# Values estimated by a neural network for real and hypothetical materials

Task: estimate the ML-r2SCAN with HSE06 band edges result for V on Si's site in Si (P63/mmc) (remark: further charges may be stable).
Answer: transition level above valence band (0/-1) 0.64 eV